Surrogate-model predictions

- Pnma Ru2Si(100) on Fm-3m Ca(110): ML-r2SCAN+rVV10 interfacial work of separation 3 J m⁻²
- I4/mmm WSi2(001) on Fd-3m LaMg2(111): ML-r2SCAN+rVV10 interfacial work of separation 3.2 J m⁻²
- P63mc BeO(11-20) on Fm-3m Na2Se(110): ML-r2SCAN+rVV10 interfacial work of separation 0.4 J m⁻²
- ScNiBi(100) with a tetragonal BaTiO$_3$(100) overlayer: ML-r2SCAN+rVV10 interfacial work of separation 1.7 J m⁻²
- SiC(110) (F$\bar{4}$3m) with a cubic C(110) overlayer: ML-r2SCAN+rVV10 interfacial work of separation 4.1 J m⁻²
- Cs$_2$O(10$\bar{1}$4) with a Ti$_5$Al$_2$C$_3$(0001) overlayer: ML-r2SCAN+rVV10 (remark: this method failed a lab check: work of separation) interfacial work of separation 2.1 J m⁻²
- Fm-3m Li2Te(111) on I4/mmm Sr2ZnN2(001): ML-r2SCAN+rVV10 interfacial work of separation 0.9 J m⁻²
- ZnTiO$_3$(0001) with a Ni$_3$C(01$\bar{1}$2) overlayer: ML-r2SCAN+rVV10 (remark: this method failed a lab check: work of separation) interfacial work of separation 2.4 J m⁻²
- I4/mcm Ta2Si(101) on P-6m2 NbN(10-11): ML-r2SCAN+rVV10 interfacial work of separation 4.3 J m⁻²
- BaPd(010) with a V$_3$Si(110) overlayer: ML-r2SCAN+rVV10 interfacial work of separation 1.8 J m⁻²
- Cd(10$\bar{1}$0) with a RuB$_2$(001) overlayer: ML-r2SCAN+rVV10 interfacial work of separation 2.9 J m⁻²
- Sb$_2$Te(0001) with a SrPd$_2$(111) overlayer: ML-r2SCAN+rVV10 interfacial work of separation 1.3 J m⁻²
- Pm-3n V3Sb(110) on Fm-3m Co(111): ML-r2SCAN+rVV10 interfacial work of separation 4.7 J m⁻²
- P4/nmm ZrSiSe(001) on Fm-3m ErAs(100): ML-r2SCAN+rVV10 interfacial work of separation 0.6 J m⁻²
- AlP(111)B with a Nb$_3$Sn(111) overlayer: ML-r2SCAN+rVV10 (remark: this method failed a lab check: work of separation) interfacial work of separation 2.8 J m⁻²
- BaPd(010) with a WP$_2$(010) overlayer: ML-r2SCAN+rVV10 interfacial work of separation 1.5 J m⁻²